Rough figures, taken from calculations and perturbed at random

monoclinic HfO2 in P2_1/c, Hf-site Mg complexed with Hf-site Ca by approximate DFT-HSE06 (remark: the host may rearrange around Ca_Hf–Mg_Hf(0); the host may rearrange around Ca_Hf(0)) → binding energy (positive if they attract) (between neutral defects) 0.91 eV
wurtzite GaN in P6_3mc, N-site S complexed with Ga-site C by approximate DFT-HSE06 → binding energy (positive if they attract) (Fermi level at mid-gap) 0.46 eV
HfSiO4 in I4_1/amd, Si-site P complexed with O-site N by approximate DFT-HSE06 → binding energy (positive if they attract) (between neutral defects) 6 eV
α-quartz SiO2 in P3221, vacancy of O next to a vacancy of O by approximate DFT-HSE06 (remark: v_O–v_O(+4) may not be converged) → binding energy (positive if they attract) (v_O(+2) + v_O(+2) → v_O–v_O(+4)) 0.8 eV
4H-SiC in P6_3mc, Si-site Sc complexed with C-site B by approximate DFT-HSE06 (remark: B_C–Sc_Si can rearrange into a lower defect) → binding energy (positive if they attract) (between neutral defects) 1.7 eV
2H-WS2 in P63/mmc, O on S's site next to Re on W's site by approximate DFT-HSE06 (remark: the donor level of Re_W is probably too deep) → binding energy (positive if they attract) (Fermi level at mid-gap) 0.18 eV
Si-I, interstitial F atom complexed with a S substitutional by approximate DFT-HSE06 → binding energy (positive if they attract) (S_Si(0) + F_i(+1) → S_Si–F_i(+1)) 1.82 eV
alpha-Ge, Sn substitutional complexed with a Sb substitutional by approximate DFT-HSE06 → binding energy (positive if they attract) (Fermi level at the valence band's top) 0.19 eV
wurtzite AlN in P6_3mc, Al-site Mg complexed with Al-site Ge by approximate DFT-HSE06 → binding energy (positive if they attract) (Ge_Al(+1) + Mg_Al(-1) → Ge_Al–Mg_Al(0)) 0.9 eV
hexagonal La2O3 in P-3m1, O vacancy defect complexed with O-site F by approximate DFT-HSE06 (remark: a level of F_O(0) may be missing) → binding energy (positive if they attract) (between neutral defects) -0.26 eV
zinc-blende SiGe, Ge-site Sn complexed with Si-site P, chemically ordered alloy by approximate DFT-HSE06 (remark: P_Si–Sn_Ge(+1) can rearrange into a lower defect; P_Si(+1) can rearrange into a lower defect; Sn_Ge(0) can rearrange into a lower defect) → binding energy (positive if they attract) (P_Si(+1) + Sn_Ge(0) → P_Si–Sn_Ge(+1)) 0.37 eV
zinc-blende ZnS in F-43m, Ag on Zn's site next to interstitial H by approximate DFT-HSE06 → binding energy (positive if they attract) (Ag_Zn(-1) + H_i(+1) → Ag_Zn–H_i(0)) 0.79 eV
zinc-blende GaAs in F-43m, As-site Si complexed with a Ga antisite on the As site by approximate DFT-HSE06 → binding energy (positive if they attract) (between neutral defects) 0.89 eV
calcium fluoride CaF2 in Fm-3m, Ca vacancy defect complexed with a Ca vacancy defect by approximate DFT-HSE06 (remark: v_Ca–v_Ca(-4) may not be converged) → binding energy (positive if they attract) (v_Ca(-2) + v_Ca(-2) → v_Ca–v_Ca(-4)) -2.1 eV
diamond (C), C self-interstitial complexed with a B substitutional by approximate DFT-HSE06 → binding energy (positive if they attract) (B_C(-1) + C_i(+1) → B_C–C_i(0)) 1.72 eV
zinc-blende GaP, P vacancy defect complexed with Ga-site Si by approximate DFT-HSE06 (remark: Si_Ga–v_P can rearrange into a lower defect; v_P can rearrange into a lower defect) → binding energy (positive if they attract) (Fermi level at the valence band's top) -0.81 eV
wurtzite ZnO, interstitial H atom complexed with Zn-site Li by approximate DFT-HSE06 (remark: Li_Zn probably holds its hole too weakly here) → binding energy (positive if they attract) (Li_Zn(-1) + H_i(+1) → Li_Zn–H_i(0)) 1.43 eV
hafnium zirconium oxide HfZrO4 in Pc, Hf-site Sc complexed with O-site C, chemically ordered alloy by approximate DFT-HSE06 → binding energy (positive if they attract) (C_O(+2) + Sc_Hf(-1) → C_O–Sc_Hf(+1)) 0.95 eV
alpha-Al2O3 in R-3c, C on Al's site next to N on O's site by approximate DFT-HSE06 → binding energy (positive if they attract) (C_Al(-1) + N_O(-1) → C_Al–N_O(-2)) 1.55 eV
indium gallium zinc oxide InGaZnO4 in P2/m, In-site Sn complexed with Zn-site Li, chemically ordered alloy by approximate DFT-HSE06 → binding energy (positive if they attract) (Fermi level at mid-gap) 0.49 eV
c-BN, B vacancy defect complexed with N-site C by approximate DFT-HSE06 (remark: C_N–v_B(-3) may not be converged; C_N–v_B can rearrange into a lower defect) → binding energy (positive if they attract) (C_N(-1) + v_B(-2) → C_N–v_B(-3)) -0.61 eV
cubic Y2O3 in Ia-3, Y vacancy defect complexed with Y-site Al by approximate DFT-HSE06 (remark: the host may rearrange around Al_Y–v_Y(0)) → binding energy (positive if they attract) (Al_Y(0) + v_Y(0) → Al_Y–v_Y(0)) 1.31 eV
zircon-type ZrSiO4, O vacancy defect complexed with Si-site Al by approximate DFT-HSE06 → binding energy (positive if they attract) (Al_Si(-1) + v_O(0) → Al_Si–v_O(-1)) 0.26 eV
monoclinic ZrO2 in P2_1/c, Zr-site Hf complexed with O-site Cl by approximate DFT-HSE06 → binding energy (positive if they attract) (between neutral defects) -0.06 eV
alpha-quartz GeO2 in P3_121, Ge vacancy defect complexed with O-site F by approximate DFT-HSE06 (remark: F_O–v_Ge(-3) may not be converged; F_O–v_Ge can rearrange into a lower defect; v_Ge can rearrange into a lower defect) → binding energy (positive if they attract) (F_O(-1) + v_Ge(-2) → F_O–v_Ge(-3)) 3.85 eV
rock-salt MgO, O-site N complexed with O-site N by approximate DFT-HSE06 (remark: N_O–N_O(+4) may not be converged) → binding energy (positive if they attract) (N_O(+1) + N_O(+3) → N_O–N_O(+4)) 3.82 eV
2H-WSe2 in P6_3/mmc, W vacancy defect complexed with Se-site O by approximate DFT-HSE06 → binding energy (positive if they attract) (O_Se(0) + v_W(-1) → O_Se–v_W(-1)) 0.17 eV
beta-Si3N4, Si antisite on the N site complexed with Si-site Hf by approximate DFT-HSE06 (remark: some electrons of Hf_Si–Si_N(-3) may be the host's own; some electrons of Hf_Si(-2) may be the host's own) → binding energy (positive if they attract) (Hf_Si(-2) + Si_N(-1) → Hf_Si–Si_N(-3)) -0.11 eV
zinc-blende InP, interstitial H atom complexed with P-site S by approximate DFT-HSE06 → binding energy (positive if they attract) (S_P(+1) + H_i(-1) → S_P–H_i(0)) 0.54 eV